Estimates for ideal, clean interfaces

With ML-r²SCAN+rVV10, we obtain for P63/mmc MnAs(10-11) on C2/c LuNbO4(010) (remark: this method failed a lab check: work of separation) a work of separation of 0.7 J/m².